According to ML-r2SCAN, YPd2GeSi (space group I4mm) has a K0 of 133 GPa.
At the ML-r2SCAN with hybrid band edges level, the TixZr1−xO2 (x = 0.8)/4H-SiC interface (remark: a learned potential made the glass; this method failed a lab check) shows an electron barrier height of -0.36 eV.
At the ML model of the study of adsorption in HSE06+D4 (starting from r2SCAN's structures) level, a (001)-oriented surface of Al2In6SnSb2Se16 (space group P21/m) shows an adsorption energy of nitrogen from HSE06 with the D4 dispersion correction of 1.90 eV.
At the ML-r2SCAN+rVV10 level, Ge67Al25Ag8 glass (remark: a learned potential made the glass) shows a ΔEf of 0.06 eV atom⁻¹.